Estimates for ideal, clean interfaces

With ML-estimated r2SCAN+rVV10, we obtain for BiCuS₂ (001) on HgF₂ (100) a W_sep of 0.77 J m-2.

With ML-estimated r2SCAN+rVV10, we obtain for P63/mmc WB2(0001) on Pm-3m LuMg(111) a W_sep of 3.78 J m-2.

Calculations on SrPd₅ (101̄0) on NbP (001) with ML-estimated r2SCAN+rVV10 yield a W_sep of 4.52 J m-2.

With ML-estimated r2SCAN+rVV10, we obtain for PrB₆ (111) on In (101) a W_sep of 1.06 J m-2.

Calculations on P4/mmm CuAu(001) on Im-3m V(100) with ML-estimated r2SCAN+rVV10 yield a W_sep of 4.86 J m-2.

With ML-estimated r2SCAN+rVV10, we obtain for PtSi (100) on Fe₃Al₂Si₄ (001) a W_sep of 3.86 J m-2.

Calculations on Cu₃Al (001) on La₂O₂S (011̄1) with ML-estimated r2SCAN+rVV10 (remark: this method failed a lab check: work of separation) yield a W_sep of 0.92 J m-2.

With ML-estimated r2SCAN+rVV10, we obtain for Co₂MnSi (110) on BaCu₂O₂ (001) (remark: this method failed a lab check: work of separation) a W_sep of 1.57 J m-2.

With ML-estimated r2SCAN+rVV10, we obtain for the Mg (0001)/Al-terminated γ-LiAlO2-type LiAlO₂ (101) interface (remark: this method failed a lab check: a work of adhesion's change between two substrates) a W_sep of 1.43 J m-2.

Calculations on YZn (100) on TbZn (100) with ML-estimated r2SCAN+rVV10 yield a W_sep of 3.14 J m-2.

With ML-estimated r2SCAN+rVV10, we obtain for Cu₁₅Si₄ (100) on FeNi₃ (100) a W_sep of 4.09 J m-2.

Calculations on HoMg (100) on TaIr₃ (110) with ML-estimated r2SCAN+rVV10 yield a W_sep of 4.69 J m-2.

Calculations on CoSn (101̄0) on MgTe₂ (100) with ML-estimated r2SCAN+rVV10 (remark: this method failed a lab check: work of separation) yield a W_sep of 1.24 J m-2.

With ML-estimated r2SCAN+rVV10, we obtain for MgSiN₂ (100) on RbN₃ (101) a W_sep of 0.87 J m-2.

Calculations on TiO (001) on PtSi (101) with ML-estimated r2SCAN+rVV10 yield a W_sep of 2.46 J m-2.

Calculations on ScNi₂ (110) on LaSn₃ (100) with ML-estimated r2SCAN+rVV10 yield a W_sep of 3.03 J m-2.